{"compound": "Nd3NaGeS7", "space_group": "P6_3", "method": "ML-r2SCAN", "minimum lattice thermal conductivity [W/(m K)]": 0.712}
{"compound": "Ni8SnBi2", "space_group": "C2/m", "method": "ML-r2SCAN", "remark": "probably metallic, and in good metals electrons carry most of the heat", "minimum lattice thermal conductivity [W/(m K)]": 0.746}
{"compound": "Rh2AlSi", "space_group": "P4/mmm", "method": "ML-r2SCAN", "remark": "probably metallic, and in good metals electrons carry most of the heat", "minimum lattice thermal conductivity [W/(m K)]": 1.20}
{"compound": "MnNi6Ga", "space_group": "P4/mmm", "method": "ML-r2SCAN", "remark": "probably metallic, and in good metals electrons carry most of the heat", "minimum lattice thermal conductivity [W/(m K)]": 1.39}
{"compound": "Ho2Ti3Fe", "space_group": "P4/mmm", "method": "ML-r2SCAN", "remark": "probably metallic, and in good metals electrons carry most of the heat", "minimum lattice thermal conductivity [W/(m K)]": 0.616}
{"compound": "AgCuVO4", "space_group": "I-4", "method": "ML-r2SCAN", "minimum lattice thermal conductivity [W/(m K)]": 0.84}
{"compound": "VZn2Al", "space_group": "I-4m2", "method": "ML-r2SCAN", "remark": "probably metallic, and in good metals electrons carry most of the heat", "minimum lattice thermal conductivity [W/(m K)]": 1.28}
{"compound": "Sc2La3Si7", "space_group": "P-62m", "method": "ML-r2SCAN", "remark": "probably metallic, and in good metals electrons carry most of the heat", "minimum lattice thermal conductivity [W/(m K)]": 0.90}
{"compound": "ordered Ga0.5Al0.5H3", "space_group": "C2/c", "method": "ML-r2SCAN+rVV10", "minimum lattice thermal conductivity [W/(m K)]": 1.00}
{"compound": "ordered VGe0.5Si0.5", "space_group": "Amm2", "method": "ML-r2SCAN", "remark": "probably metallic, and in good metals electrons carry most of the heat", "minimum lattice thermal conductivity [W/(m K)]": 1.42}
{"compound": "LaPtGaN", "space_group": "P4/nmm", "method": "ML-r2SCAN", "remark": "probably metallic, and in good metals electrons carry most of the heat", "minimum lattice thermal conductivity [W/(m K)]": 0.763}
{"compound": "SnTiGa", "space_group": "I4mm", "method": "ML-r2SCAN", "remark": "probably metallic, and in good metals electrons carry most of the heat", "minimum lattice thermal conductivity [W/(m K)]": 0.829}
{"compound": "Nd2Sc6Ni2As7Se2", "space_group": "Immm", "method": "ML-r2SCAN", "remark": "probably metallic, and in good metals electrons carry most of the heat", "minimum lattice thermal conductivity [W/(m K)]": 0.86}
{"compound": "Zr3Si2Ge3", "space_group": "I4cm", "method": "ML-r2SCAN", "remark": "probably metallic, and in good metals electrons carry most of the heat", "minimum lattice thermal conductivity [W/(m K)]": 1.07}
{"compound": "Y5SrBi6", "space_group": "Immm", "method": "ML-r2SCAN", "remark": "probably metallic, and in good metals electrons carry most of the heat", "minimum lattice thermal conductivity [W/(m K)]": 0.393}
{"compound": "C18H8Co4Se2S2", "space_group": "I4/m", "method": "ML-r2SCAN+rVV10", "minimum lattice thermal conductivity [W/(m K)]": 1.11}